| Crystal | Theory | Remark | Result |
|---|---|---|---|
| In0.3125Ga0.6875As0.75Sb0.25/AlAs heterostructure on InP(001) | ML-HSE06 + spin-orbit coupling | this method failed a lab check | conduction band offset ΔE_c (positive if lower in In0.3125Ga0.6875As0.75Sb0.25) 0.46 eV |
| AlAs0.8125P0.1875/In0.375Al0.625P on GaAs(110) | ML-HSE06 + spin-orbit coupling | this method failed a lab check | conduction band offset ΔE_c (positive if lower in AlAs0.8125P0.1875) 0.02 eV |
| GaAs/Al0.25Ga0.75P on AlP(110) | ML-HSE06 + spin-orbit coupling | this method failed a lab check | conduction band offset ΔE_c (positive if lower in GaAs) 0.09 eV |
| In0.5625Ga0.4375As0.3125P0.6875/Al0.5625Ga0.4375As0.6875P0.3125 heterostructure on Ge(110) | ML-HSE06 + spin-orbit coupling | this method failed a lab check | conduction band offset ΔE_c (positive if lower in In0.5625Ga0.4375As0.3125P0.6875) 0.26 eV |
| ZnS1−xSex (x = 0.8125)/In0.3125Al0.1875Ga0.5P heterostructure on InAs(110) | ML-HSE06 + spin-orbit coupling | this method failed a lab check | conduction band offset ΔE_c (positive if lower in ZnS0.1875Se0.8125) 0.09 eV |
| In0.0625Al0.6875Ga0.25As0.75Sb0.25/InxAl1−xP (x = 0.5625) heterostructure on In0.25Al0.75As(001) | ML-HSE06 + spin-orbit coupling | this method failed a lab check | conduction band offset ΔE_c (positive if lower in In0.0625Al0.6875Ga0.25As0.75Sb0.25) -0.21 eV |
| Si1−xGex (x = 0.875)/GaAs heterostructure on In0.125Ga0.875As(001) | ML-HSE06 + spin-orbit coupling | this method failed a lab check | conduction band offset ΔE_c (positive if lower in Si0.125Ge0.875) 0.00 eV |
| AlP1−xSbx (x = 0.75)/In0.0625Al0.6875Ga0.25Sb heterostructure on AlAs0.25Sb0.75(001) | ML-HSE06 + spin-orbit coupling | this method failed a lab check | conduction band offset ΔE_c (positive if lower in AlP0.25Sb0.75) 0.26 eV |
| InAs1−xPx (x = 0.5625)/InAs heterostructure on MgS0.3125Te0.6875(001) | ML-HSE06 + spin-orbit coupling | this method failed a lab check | conduction band offset ΔE_c (positive if lower in InAs0.4375P0.5625) -0.26 eV |
| AlAs1−xSbx (x = 0.25)/CdxMg1−xS (x = 0.8125) heterostructure on InP(001) | ML-HSE06 + spin-orbit coupling | this method failed a lab check | conduction band offset ΔE_c (positive if lower in AlAs0.75Sb0.25) -0.68 eV |
| Si1−xGex (x = 0.375)/AlxGa1−xAs (x = 0.375) heterostructure on GaAs(001) | ML-HSE06 + spin-orbit coupling | this method failed a lab check | conduction band offset ΔE_c (positive if lower in Si0.625Ge0.375) 0.58 eV |
| In0.1875Al0.125Ga0.6875As/InAs0.5P0.5 on InAs(001) | ML-HSE06 + spin-orbit coupling | this method failed a lab check | conduction band offset ΔE_c (positive if lower in In0.1875Al0.125Ga0.6875As) -0.02 eV |
| In0.375Ga0.625As0.4375P0.5625/Si1−xSnx (x = 0.125) heterostructure on Sb(110) | ML-HSE06 + spin-orbit coupling | this method failed a lab check | conduction band offset ΔE_c (positive if lower in In0.375Ga0.625As0.4375P0.5625) -0.08 eV |
| In0.75Al0.25As0.5P0.5/In0.25Al0.625Ga0.125As heterostructure on In0.75Ga0.25As(001) | ML-HSE06 + spin-orbit coupling | this method failed a lab check | conduction band offset ΔE_c (positive if lower in In0.75Al0.25As0.5P0.5) 0.29 eV |
| Si/Si0.34375Ge0.65625 on Si0.25Ge0.75(001) | ML-HSE06 + spin-orbit coupling | this method failed a lab check | conduction band offset ΔE_c (positive if lower in Si) 0.60 eV |
| Si0.15625Ge0.84375/In0.5Al0.5As0.375P0.625 on GaAs(110) | ML-HSE06 + spin-orbit coupling | this method failed a lab check | conduction band offset ΔE_c (positive if lower in Si0.15625Ge0.84375) 0.13 eV |
| InAs1−xSbx (x = 0.1875)/Hg0.125Zn0.375Mg0.5S0.125Te0.875 heterostructure on CdS0.5Te0.5(001) | ML-HSE06 + spin-orbit coupling | this method failed a lab check | conduction band offset ΔE_c (positive if lower in InAs0.8125Sb0.1875) 1.26 eV |
| In0.5625Al0.4375As0.25P0.75/InxGa1−xAs (x = 0.125) heterostructure on InP(001) | ML-HSE06 + spin-orbit coupling | this method failed a lab check | conduction band offset ΔE_c (positive if lower in In0.5625Al0.4375As0.25P0.75) -0.64 eV |
| InxGa1−xAs (x = 0.8125)/AlxGa1−xSb (x = 0.6875) heterostructure on InAs0.1875P0.8125(110) | ML-HSE06 + spin-orbit coupling | this method failed a lab check | conduction band offset ΔE_c (positive if lower in In0.8125Ga0.1875As) 0.92 eV |
| AlSb/InxGa1−xAs (x = 0.3125) heterostructure on InAs(110) | ML-HSE06 + spin-orbit coupling | this method failed a lab check | conduction band offset ΔE_c (positive if lower in AlSb) -1.37 eV |
| Si1−xGex (x = 0.4375)/Si1−xGex (x = 0.9375) heterostructure on Si(001) | ML-HSE06 + spin-orbit coupling | this method failed a lab check | conduction band offset ΔE_c (positive if lower in Si0.5625Ge0.4375) 0.21 eV |
| ZnxCd1−xSe (x = 0.5625)/InAs1−xPx (x = 0.8125) heterostructure on Al0.3125Ga0.6875As0.75Sb0.25(001) | ML-HSE06 + spin-orbit coupling | this method failed a lab check | conduction band offset ΔE_c (positive if lower in Zn0.5625Cd0.4375Se) -0.05 eV |
| AlxGa1−xSb (x = 0.1875)/Al0.5625Ga0.4375As0.125Sb0.875 heterostructure on GaSb(001) | ML-HSE06 + spin-orbit coupling | this method failed a lab check | conduction band offset ΔE_c (positive if lower in Al0.1875Ga0.8125Sb) 0.23 eV |
| InxGa1−xSb (x = 0.125)/AlxGa1−xSb (x = 0.125) heterostructure on AlSb(001) | ML-HSE06 + spin-orbit coupling | this method failed a lab check | conduction band offset ΔE_c (positive if lower in In0.125Ga0.875Sb) 0.15 eV |
| In0.125Ga0.875As/Hg0.0625Cd0.9375S on InP(001) | ML-HSE06 + spin-orbit coupling | this method failed a lab check | conduction band offset ΔE_c (positive if lower in In0.125Ga0.875As) -0.12 eV |
| In0.5Ga0.5As/Zn0.3125Cd0.6875Se on InP(001) | ML-HSE06 + spin-orbit coupling | this method failed a lab check | conduction band offset ΔE_c (positive if lower in In0.5Ga0.5As) 0.12 eV |
| AlxGa1−xAs (x = 0.5625)/GaP heterostructure on GaAs(110) | ML-HSE06 + spin-orbit coupling | this method failed a lab check | conduction band offset ΔE_c (positive if lower in Al0.5625Ga0.4375As) -0.20 eV |
| ZnxMg1−xTe (x = 0.5625)/InxAl1−xAs (x = 0.5625) heterostructure on InP(110) | ML-HSE06 + spin-orbit coupling | this method failed a lab check | conduction band offset ΔE_c (positive if lower in Zn0.5625Mg0.4375Te) -0.79 eV |
| InAs1−xSbx (x = 0.5)/Al0.8125Ga0.1875As0.125Sb0.875 heterostructure on InAs0.5Sb0.5(001) | ML-HSE06 + spin-orbit coupling | this method failed a lab check | conduction band offset ΔE_c (positive if lower in InAs0.5Sb0.5) 1.01 eV |
| GaSb/Zn0.8125Mg0.1875Se on Zn0.75Cd0.25Se(001) | ML-HSE06 + spin-orbit coupling | this method failed a lab check | conduction band offset ΔE_c (positive if lower in GaSb) -0.16 eV |
| Si1−xGex (x = 0.90625)/Si1−xGex (x = 0.5) heterostructure on GaAs(110) | ML-HSE06 + spin-orbit coupling | this method failed a lab check | conduction band offset ΔE_c (positive if lower in Si0.09375Ge0.90625) -0.13 eV |
| GaN/In0.1875Al0.8125N on Al0.1875Ga0.8125N(0001) | ML-HSE06 + spin-orbit coupling | this method failed a lab check | conduction band offset ΔE_c (positive if lower in GaN) 0.30 eV |